Surrogate-model predictions:

CaInSnSr in Amm2 | ML-DFT-r2SCAN | E_coh (SOC) 2.98 eV/atom
Y6AgCu5 in Cmmm | ML-DFT-r2SCAN | E_coh (SOC) 4.15 eV/atom
CsO3STl in P-3m1 | ML-DFT-r2SCAN | E_coh (SOC) 3.78 eV/atom
Pd2Hg5SnB2 in P4/mbm | ML-DFT-r2SCAN | E_coh (SOC) 2.56 eV/atom
Ba3Ga4Mn2 in C2/m | ML-DFT-r2SCAN | E_coh (SOC) 2.99 eV/atom
V2GaPb in P63/mmc | ML-DFT-r2SCAN | E_coh (SOC) 3.55 eV/atom
BaCaBi4Pd4 in P-3m1 | ML-r2SCAN+rVV10 | E_coh (SOC) 3.60 eV/atom
Al8Fe6MnNb in Fmmm | ML-DFT-r2SCAN | E_coh (SOC) 4.35 eV/atom
CuDyGe5Tc3 in Cmmm | ML-DFT-r2SCAN | E_coh (SOC) 4.86 eV/atom
AlIn5 in C2/m | ML-DFT-r2SCAN | E_coh (SOC) 2.37 eV/atom
FeLa7Pt6Rh5Ti in Pn-3 | ML-DFT-r2SCAN | E_coh (SOC) 5.55 eV/atom
GaPdRhV in I-4m2 | ML-DFT-r2SCAN | E_coh (SOC) 4.74 eV/atom